# Neural-network predictions for known or invented materials

[ML-r²SCAN+rVV10] V3GeS4O (space group #38): total magnetic moment per atom = 0.001 μ_B/atom
[ML-r²SCAN+rVV10] PtKCsSe2 (space group #81): total magnetic moment per atom = 0.000 μ_B/atom
[ML-GGA-PBEsol] La12Ta2AlNi15Sn (space group R-3m): total magnetic moment per atom = 0.000 μ_B/atom
[ML-r²SCAN] Fe2HfLiP2 (space group #11): total magnetic moment per atom = 0.001 μ_B/atom
[ML-r²SCAN] NbTi4C3N2 (space group #160): total magnetic moment per atom = 0.000 μ_B/atom
[ML-r²SCAN] ZrSc14GdO24 (space group #1): total magnetic moment per atom = 0.127 μ_B/atom
[ML-r²SCAN] rubidium fluoride (RbF) (space group #194): total magnetic moment per atom = 0.000 μ_B/atom
[ML-r²SCAN+rVV10] Zr6TaRu3C6Bi2 (space group P3m1): total magnetic moment per atom = 0.000 μ_B/atom
[ML-r²SCAN] Tl3Pt2Gd3 (space group #189): total magnetic moment per atom = 0.001 μ_B/atom
[ML-r²SCAN] Mo4CP3 (space group #164): total magnetic moment per atom = 0.000 μ_B/atom
[ML-r²SCAN] Co9Au2La (space group #166): total magnetic moment per atom = 1.291 μ_B/atom
[ML-r²SCAN] Tc3TiHf3Ac6O23 (space group #14): total magnetic moment per atom = 0.000 μ_B/atom
[ML-r²SCAN+rVV10] HoK2BrClO2 (space group #2) (remark: 4f moments left out): total magnetic moment per atom = 0.000 μ_B/atom
[ML-r²SCAN] Li3PrCo3Si6Rh7 (space group #107) (remark: 4f moments left out): total magnetic moment per atom = 0.001 μ_B/atom
[ML-r²SCAN] ZnNi5Fe2 (space group #123): total magnetic moment per atom = 1.101 μ_B/atom
[ML-r²SCAN] Ga5CoZr3 (space group #189): total magnetic moment per atom = 0.001 μ_B/atom